Estimates, from a fitted model

Table. ML-estimated band gap [eV].
YH2ClO5 = 6.54
Ca0.01In2O4Sr0.99 = 3.78
Rb2S8Sn2Zn3 = 2.81
Ag3As2F34Sb5 = 2.84
STeZr [P4/nmm, no. 129] = 0.63
BF9PrRb3 = 8.99
Ba3.3Sr0.7WN4Cl2 = 2.73
Y0.1In0.9N = 1.39